Machine-learning estimates for known or invented materials (not simulated directly)

Compound; Symmetry; System; Theory; Remark; Result
HfSiOxNy glass (Hf:Si = 57:43, O:N = 68:32); -; -; ML-r2SCAN; a learned potential made the glass; static dielectric constant 14.0
InGaSb₂ (100) (P4̄m2) [zincblende (110)]/Ag₂BaSnSe₄ (010) (I222) stack; -; -; ML-r2SCAN+rVV10; this method failed a lab check; work of separation 0.59 J/m²
RbZn2(BO3)Cl2; R32; Li on Zn's site; ML-HSE06; further charges may be stable; transition level above valence band (0/-1) 0.86 eV
Cu alloyed with Re (T = 900 K); -; -; ML-r2SCAN; -; free energy of segregation to grain boundaries -0.26 eV
tantalum telluride (TaTe₅); P2₁/m, #11; -; ML-r2SCAN+D4; -; formation energy -0.19 eV/atom
calcium tantalum oxide (Ca₆TaO₈); Fm3̄m, #225; -; ML-r2SCAN; -; predicted band gap 0.00 eV
Sr3AgPb3; C2/m; (20-1) surface; ML-r2SCAN; -; surface energy 0.45 J/m2
amorphous In96Co4 oxide; -; -; ML-r2SCAN+rVV10; a learned potential made the glass; density 6.86 g/cm³
La₃Al₁₆Hg₂Pd intermetallic; Cmcm, #63; -; ML-r2SCAN; -; plasma frequency 3.39 eV
ZrGe on AlN(10-10); -; -; ML-r2SCAN with HSE06 band edges; this method failed a lab check; electron barrier 2.35 eV
TlTaBr₃Cl₃; C2/c, #15; -; ML-r2SCAN+rVV10; -; electron effective mass 1.95 m_e
Sn4Se3S; Pm; -; ML-r2SCAN and r2SCAN+rVV10; -; static dielectric constant 30.1
TiMn₃Pd₄ intermetallic; Ibam, #72; (Mn_Pd + Pd_Mn) defect complex, charge: 0; ML-r2SCAN; -; energy to exchange two nearby atoms 0.37 eV
NdTe (100) (Fm3̄m)/Ca₂SnO₄ (010) (Pbam) stack; -; -; ML-r2SCAN+rVV10; this method failed a lab check; work of separation 2.03 J/m²
RuAl (110) in contact with PbO (001); -; -; ML-r2SCAN+rVV10 with HSE06 band edges; -; electron barrier 0.66 eV
SrY₃Fe intermetallic; Pm3̄m, #221; -; ML-r2SCAN; -; plasma frequency 2.29 eV
Ag₃AsS₃ (112̄0) (R3c) covered by YAlO₃ (001) (Pnma); -; -; ML-r2SCAN+rVV10 with HSE06 band edges; -; valence offset (film less substrate) -2.36 eV
CdHo2Te4; I-4; -; ML-HSE06; -; formation energy -1.25 eV/atom
TaZn₂Al intermetallic; P4/mmm, #123; -; ML-r2SCAN; -; bulk modulus 147 GPa
Rh (001) in contact with ZnTiO₃ (101̄4); -; -; ML-r2SCAN+rVV10; this method failed a lab check; work of separation 1.62 J/m²
bilayer AuFeSe3; -; -; ML-r2SCAN+rVV10; this method failed a lab check; work of separation 0.369 J/m²
AlGaAs₂ (110) with a Ta₂B overlayer; -; -; ML-r2SCAN with HSE06 band edges; this method failed a lab check; electron barrier 0.68 eV
amorphous Si41As21Se38; -; -; ML-r2SCAN with HSE06's shift; "a learned potential made the glass; this method failed a lab check"; predicted Tauc gap 1.84 eV
HfMn₃AsPd₂; P1̄, #2; -; ML-r2SCAN; -; resistivity at 300 K 94 μΩ cm
MoCrMn₄ intermetallic; F4̄3m, #216; -; ML-r2SCAN; -; resistivity at 300 K 103 μΩ cm
Ca(001) on Al2O3(01−12) (corundum structure); -; -; ML-r2SCAN+rVV10 with HSE06 band edges; -; electron barrier 2.82 eV
yttrium zirconium nitride (YZr₂N₂); I4/mmm, #139; -; ML-r2SCAN; -; bulk modulus 156 GPa
AlBaSiOxNy glass (Al:Ba:Si = 53:32:15, O:N = 73:27); -; -; ML-r2SCAN+rVV10; a learned potential made the glass; density 4.02 g/cm³
CaY₄HfIrO₁₁; C2/c, #15; vacancy on the O sublattice, growth conditions most conducive to defect formation; ML-r2SCAN with HSE06 band edges; further charges may be stable; formation energy with Fermi level in mid gap 2.26 eV
Sc₂SeS₂; Immm, #71; Mg on the Sc site; ML-r2SCAN with HSE06 band edges; further charges may be stable; transition level above valence band (0/-1) 0.07 eV
ZnSeF₆ (0 0 1); Pnma, #62; -; ML-r2SCAN; -; surface energy 0.20 J/m2
Li₂Sr₄TiTcO₆F₆; Cc, #9; -; ML-r2SCAN+rVV10; -; shear modulus 57 GPa